Estimated by a model fitted to DFT

{"compound": "hexagonal boron nitride", "system": "B-site Y paired with B-site Al", "method": "surrogate HSE", "binding energy (positive if they attract) (Al_B(-1) + Y_B(0) → Al_B–Y_B(-1)) [eV]": 0.74}
{"compound": "zinc blende ZnSe", "system": "Be interstitial defect paired with Se-site O", "method": "estimated HSE", "remark": "shallow levels aren't counted", "transition level above valence band (+2/0) [eV]": 1.98}
{"compound": "Cu2O", "space_group": "Pn-3m", "system": "Zr migration by the interstitial mechanism, cuprite, charge +4", "method": "ML-predicted r²SCAN", "migration barrier [eV]": 1}
{"compound": "beta-silicon nitride", "system": "H interstitial defect paired with Si-site In", "method": "estimated HSE", "remark": "shallow levels aren't counted", "transition level above valence band (0/-2) [eV]": 4}
{"compound": "beta-gallium(III) oxide", "system": "Ga-site Ti paired with Ga-site Lu", "method": "surrogate HSE", "remark": "shallow levels aren't counted", "transition level above valence band (+1/0) [eV]": 3.59}
{"compound": "hexagonal gallium(III) nitride", "system": "O interstitial defect paired with N-site O", "method": "estimated HSE", "remark": "shallow levels aren't counted", "transition level above valence band (+1/-1) [eV]": 1.71}
{"compound": "rutile stannic oxide", "system": "vacancy-assisted diffusion of substitutional Ba on Sn sites, net charge -6", "method": "surrogate r²SCAN", "migration barrier [eV]": 2.94}
{"compound": "GaP", "space_group": "F-43m", "system": "Sn migration by the interstitial mechanism, zinc-blende, charge +1", "method": "ML-estimated HSE", "migration barrier [eV]": 1.05}
{"compound": "molybdenite (molybdenum disulphide)", "space_group": "P63/mmc", "system": "Co interstitial defect paired with Mo-site Re", "method": "ML-estimated HSE", "remark": "shallow levels aren't counted", "transition level above valence band (+2/+1) [eV]": 0.46}
{"compound": "2H-tungsten disulphide", "space_group": "P63/mmc", "system": "W-site Sb paired with W-site Re", "method": "ML-estimated HSE", "binding energy (positive if they attract) (Re_W(+1) + Sb_W(-1) → Re_W–Sb_W(0)) [eV]": 0.41}
{"compound": "ordered Hf0.5Zr0.5O2", "space_group": "Pc", "system": "O-site Se paired with O-site N, modeled as an ordered alloy", "method": "surrogate HSE", "binding energy (positive if they attract) (between neutral defects) [eV]": 0.41}
{"compound": "sinoite (disilicon dinitride oxide)", "system": "Si-site Y paired with O-site As", "method": "ML-estimated HSE", "binding energy (positive if they attract) (Fermi level at mid-gap) [eV]": -0.25}
{"compound": "cubic yttria", "system": "Y-site Mo paired with Y-site Ge", "method": "ML-estimated HSE", "binding energy (positive if they attract) (Ge_Y(+1) + Mo_Y(+1) → Ge_Y–Mo_Y(+2)) [eV]": 0.27}
{"compound": "monoclinic hafnia", "space_group": "P21/c", "system": "O-site S paired with Hf-site Mn", "method": "estimated HSE", "binding energy (positive if they attract) (between neutral defects) [eV]": 1.66}
{"compound": "ceria (cerium dioxide)", "system": "Ni interstitial defect paired with Ce-site Sn", "method": "ML-estimated HSE", "binding energy (positive if they attract) (Sn_Ce(0) + Ni_i(0) → Sn_Ce–Ni_i(0)) [eV]": 0.71}
{"compound": "4H-silicon carbide", "system": "vacancy-assisted diffusion of substitutional Zr on Si sites, net charge +4", "method": "estimated r²SCAN", "migration barrier [eV]": 4.22}